Rough figures, taken from calculations and perturbed at random

| formula | symmetry | system | functional | remark | donor level (+/0) above Ev [eV] |
|---|---|---|---|---|---|
| monoclinic HfO2 | P21/c | Ti on Hf's site next to Y on Hf's site | approximate DFT-HSE06 | the host may rearrange around Ti_Hf–Y_Hf(+1) | 0.24 |